{"compound": "Ti2Cu3", "space_group": "Cmcm", "system": "Cu/Ti site exchange, charge: 0", "method": "ML-r²SCAN", "antisite pair formation energy (nearby sites) [eV]": 1.18}
{"compound": "YRh3Si2", "space_group": "P6/mmm", "system": "Rh/Y site exchange, charge: 0", "method": "ML-r²SCAN", "antisite pair formation energy (nearby sites) [eV]": 4.76}